K2TiCl6 (potassium hexachlorotitanate(IV)) [C2/m, No. 12], (100) slab, from the bulk band edges / ML-HSE06 / VBM depth below vacuum 7.53 eV
Ca2Pd6Mg [Fm-3m, No. 225], (110) slab / ML-RPBE / RPBE adsorption energy of OH -0.58 eV
Zr2WO7 [C2, No. 5] / ML-r2SCAN+rVV10 / effective mass of electrons 1.88 m_0
HfVTeSe3 [I4/mmm, No. 139], neutral Va_{Se} center, Se-rich regime / ML-r2SCAN+rVV10 / formation energy 2.06 eV
Pd3Ag3Sn2 [Pmm2, No. 25], (100) slab / ML-r2SCAN / workfunction 4.53 eV
Be4ThN4 [P4/nbm, No. 125], beryllium vacancy migration, ion charge: 3, path: the easiest / ML-r2SCAN on a learned potential's paths / diffusion energy barrier 1.47 eV
Ti2Si [P6222, No. 180], neutral Vac_{Ti} center, Ti-rich regime / ML-r2SCAN / formation energy 3.07 eV
Cs2KTlCl4 [P2/m, No. 10] / ML-r2SCAN+rVV10 / hole effective mass 3.09 m_0
Na3TaNb2O9 [P1, No. 1] / ML-PBE0 / ε_∞ 4.22
P213 CoSi(110) on R-3m CsICl2(01-12) / ML-r2SCAN+rVV10 with HSE06 band edges (remark: this method failed a lab check) / electron Schottky barrier 1.82 eV
Al-terminated LiAlO2(101) (γ-LiAlO2 structure)/Cr(110) interface / ML-r2SCAN+rVV10 (remark: this method failed a lab check) / ideal work of separation 2.07 J m-2
Re on top of CdZnTe2(001) / ML-r2SCAN / energy per unit interface area 1.68 J m-2
amorphous Ta78Ge11Pb8Ti3 oxide / ML-r2SCAN+rVV10 (remark: a learned potential made the glass) / elastic modulus 82 GPa
CoNiB [P4/mbm] / ML-r2SCAN, quasi-harmonic to first order / r2SCAN-calculated average linear thermal expansivity at T = 300 K 9.8 10⁻⁶/K
junction between BaZrO3 and Pb0.5Ca0.5HfO3, pseudomorphic on BaZrO3(001) / an ML model of a dielectric-dependent hybrid + SOC (remark: this method failed a lab check) / conduction band offset of Ca0.5Pb0.5HfO3 with respect to BaZrO3 0.35 eV
Ti2AlN(0001) (P63/mmc)/Y3TaO7(110) (C2221) Schottky contact, lattice match 2 / ML-r2SCAN+rVV10 with HSE06 band edges (remark: this method failed a lab check) / electron Schottky barrier 0.53 eV
Ag2O(110) (Pn-3m) on Si3N4(10-10) (P31c) / ML-r2SCAN+rVV10 (remark: this method failed a lab check) / ideal work of separation 2.56 J m-2
Ce8Hf12N15 [P3m1, No. 156] / ML-r2SCAN / estimated energy gap 0.00 eV
ZnAl2Se4(001) (I-4) on PtGeSe(010) (Pca21) / ML-r2SCAN+rVV10 (remark: this method failed a lab check) / ideal work of separation 0.77 J m-2
CaCuSn [P63mc, No. 186] / ML-r2SCAN / plasma frequency ω_p 4.18 eV
CuAlGeTe4 [I-4, No. 82], Te_{i} migration, path: the easiest / ML-r2SCAN+rVV10 on a learned potential's paths / diffusion energy barrier 0.39 eV
CaSnP4O12 [C2/c, No. 15], As_{O} center / ML-DD-RSH-CAM (remark: further charges may be stable) / charge-state transition level (+1/0) referenced to the VBM 2.95 eV
MnSi4P5 [P1, No. 1], (010) slab / an ML model of the study of adsorption in HSE06 (starting from r2SCAN+rVV10's structures) / DFT-HSE06 adsorption energy of atomic oxygen -0.40 eV
YB3O6 (yttrium metaborate) [Ibam, No. 72], Zr_{Y} center / ML-r2SCAN with HSE06 band edges (remark: further charges may be stable) / charge-state transition level (0/-1) referenced to the VBM 6.29 eV
amorphous Si56Mo32Hf12 oxide / ML-r2SCAN+rVV10 (remark: a learned potential made the glass) / elastic modulus 54 GPa
monolayer SnSe2 on PdTe2 / ML-r2SCAN+rVV10 with HSE06 band edges (remark: this method failed a lab check) / electron Schottky barrier 0.17 eV
Zn2Cd3Cu2SnTe6S2 [P-1, No. 2] / ML-r2SCANh (remark: without LO-TO splitting) / top zone-centre optical mode 303 cm^-1
a-HfO2–HfTi interface / ML-r2SCAN (remark: a learned potential made the glass) / work of separation W_sep without relaxation 4.14 J m-2
HfGa2 [I4/mmm, No. 139], (211) slab / ML-PBEsol / workfunction 4.20 eV
ZrGe5 [P21/m] / ML-r2SCAN / plasma frequency ω_p 3.03 eV
Rb2LaTh5O11As [Pm, No. 6] / ML-HSE06 / estimated energy gap 2.20 eV
ZnCr2O4 [Ima2], Cr and Zn on each other's sites, charge: 0 / ML-r2SCAN+U / formation energy of a pair of neighbouring anti-site defects 1.61 eV